These calculated values have been blurred a little, so none is exact

Crystal & Symmetry & System & Method & Remark & Result \\
\hline
WC-type tantalum(III) nitride & P-6m2 & vacancy-mediated Pd diffusion on the Ta sublattice & approximate r²SCAN & - & migration barrier (within the (0 0 1) plane) 2.58 eV \\
diamond-cubic germanium & Fd-3m & Mo_i diffusion, q=+1, unpaired electrons: 1 & approximate r²SCAN & The search reached its limit of time before it had tried every likely hop, so a lower path is likelier than usual; The program warned of excitonic_instability at the lowest form or on the highest hop, so an electronic state may not be the lowest; If the spin changes on the way, to 3 unpaired electrons, the barrier in r2SCAN could be as low as 0.68 eV; If the spin changes on the way, to 5 unpaired electrons, the barrier in r2SCAN in the smaller cell could be as low as 0.83 eV & migration barrier (in all three dimensions) 0.85 eV \\
Al2O3 & R-3c & Co migration by the interstitial mechanism, corundum, charge +1, unpaired electrons: 2 & approximate HSE06 & - & migration barrier (within the (0 0 1) plane) 2.65 eV \\
β-gallium sesquioxide & C2/m & vacancy-mediated B diffusion on the Ga sublattice, q=-3 & approximate r²SCAN & - & migration barrier (along [0 1 0]) 2.33 eV \\
WS2 & P63/mmc & Ag migration by the interstitial mechanism, bulk 2H, charge +1 & approximate r²SCAN & - & migration barrier (within the (0 0 1) plane) 1.41 eV \\
ordered zinc-blende SiGe & F-43m & Ar_i diffusion, q=0 & approximate r²SCAN & - & migration barrier (in all three dimensions) 1.36 eV \\
YF3 & Pnma & Si migration by the interstitial mechanism, orthorhombic, charge 0 & approximate r²SCAN & - & migration barrier (along [0 1 0]) 0.6 eV \\
Y2O3 & Ia-3 & Ga migration by the vacancy mechanism, bixbyite, on Y's site, paired with a vacancy of Y, charge -3 & approximate r²SCAN & - & migration barrier (in all three dimensions) 2.13 eV \\
3C-carborundum & F-43m & vacancy-mediated Sb diffusion on the Si sublattice, q=0, unpaired electrons: 1 & approximate r²SCAN & - & migration barrier (in all three dimensions) 4.5 eV \\
BN & P63/mmc & Ag migration by the interstitial mechanism, hexagonal, charge +1 & approximate r²SCAN & - & migration barrier (within the (0 0 1) plane) 0.1 eV \\
fluorite-type calcium difluoride & Fm-3m & Pt_i diffusion, q=0 & approximate r²SCAN & - & migration barrier (in all three dimensions) 0.59 eV \\
zinc-blende ZnTe & F-43m & vacancy-mediated Cd diffusion on the Zn sublattice, q=-2 & approximate r²SCAN & - & migration barrier (in all three dimensions) 1.25 eV \\
ordered ferroelectric hafnium zirconate & Pc & Cu_i diffusion, q=+2, unpaired electrons: 1 & approximate HSE06 & - & migration barrier (along [1 0 0]) 1.72 eV \\
In2O3 & Ia-3 & Ti migration by the vacancy mechanism, bixbyite, on In's site, paired with a vacancy of In, charge -2 & approximate HSE06 & The lowest form's or the saddle's largest moves, in the smaller cell and then in HSE06, add up to over 0.8 Å, so HSE06's value is less sure & migration barrier (in all three dimensions) 2.65 eV \\
zinc-blende cadmium(II) telluride & F-43m & vacancy-mediated Ca diffusion on the Cd sublattice, q=-2 & approximate r²SCAN & - & migration barrier (in all three dimensions) 1 eV \\
zinc-blende gallium monoarsenide & F-43m & Ge_i diffusion, q=0 & approximate HSE06 & - & migration barrier (in all three dimensions) 1.28 eV \\